Surrogate-model predictions

surrogate HSE06 gives molybdenum at an aluminum site paired with an Y_Al substitution in wurtzite AlN (space group P63mc) (remark: shallow levels aren't counted) a ε(0/-1) above the valence band maximum of 4.54 eV.